Surrogate-model predictions

Crystal; Space group; System; Functional; Remark; Result
4H-SiC; P63mc; interstitial F next to interstitial Si; ML-hybrid DFT (HSE06); -; association energy for (F_{i}–Si_{i})[+] formed from F_{i}[-] + Si_{i}[2+] (positive = bound) 1.87 eV
α-quartz SiO2; -; defect pair of a missing Si atom and interstitial F; estimated hybrid DFT (HSE06); shallow levels aren't counted; (3-/5-) thermodynamic transition level below the conduction band edge 1.51 eV
ZrSiO4; I41/amd; Ge on Si's site next to Li on Zr's site; ML-estimated hybrid DFT (HSE06); -; association energy for (Ge_{Si}–Li_{Zr})[+] formed from Ge_{Si}[0] + Li_{Zr}[+] (positive = bound) 0.37 eV
c-In2O3; -; defect pair of a W atom occupying an In lattice site and interstitial Cr; ML-hybrid DFT (HSE06); shallow levels aren't counted; (3+/2+) thermodynamic transition level above the valence band edge 2.24 eV
anatase TiO2; -; defect pair of a Br atom occupying an O lattice site and interstitial Na; estimated hybrid DFT (HSE06); -; association energy for (Br_{O}–Na_{i})[2+] formed from Br_{O}[+] + Na_{i}[+] (positive = bound) -0.08 eV
wurtzite GaN; -; defect pair of a La atom occupying a Ga lattice site and interstitial Ni; ML-estimated hybrid DFT (HSE06); -; association energy for (La_{Ga}–Ni_{i})[+] formed from La_{Ga}[0] + Ni_{i}[+] (positive = bound) 0.25 eV
GeO2; P3_121; H diffusing interstitially, α-quartz, -1 charge state; ML-DFT (r2SCAN); -; migration barrier 0.65 eV
hexagonal La2O3; -; defect pair of a P atom occupying an O lattice site and a missing O atom; estimated hybrid DFT (HSE06); -; association energy for neutral defects (positive = bound) 1.97 eV